Values estimated by a neural network for possibly hypothetical materials (not first-principles results).

formula; space group; case; theory; remark; result
SrAuZn2In; Imm2; -; ML-r2SCAN; -; compression modulus 61 GPa
AgMg2AlS4; I-42m; Ag migration by the interstitial mechanism, charge: 1, path: the easiest; ML-r2SCAN+rVV10 on a learned potential's paths; -; activation barrier for hopping 0.20 eV
BaB3O3(OH)5·H2O; P-1, No. 2; -; ML-r2SCAN+rVV10; without LO-TO splitting; highest-frequency Γ mode without LO–TO splitting 3733 cm⁻¹
Sr7Mg5Cd12As16; P-3m1; temperature: 300; ML-r2SCAN+rVV10; -; average lattice thermal conductivity κL at 300 K without isotope scattering (Boltzmann transport equation, r2SCAN) 1.47 W m⁻¹ K⁻¹
Co2NiGa2; I4/mmm; -; ML-r2SCAN+rVV10; -; estimated electronic band gap 0.00 eV
CuZr24F47; P1; neutral F vacancy, F-rich; ML-PBEsol; -; defect formation enthalpy ΔHf 5.20 eV
AuV on amorphous HfSiO4; -; -; ML-r2SCAN; a learned potential made the glass; unrelaxed work of separation 0.72 J/m^2
C6H4O2NBr; P-1; -; ML-r2SCANh; -; heat of formation -0.13 eV per atom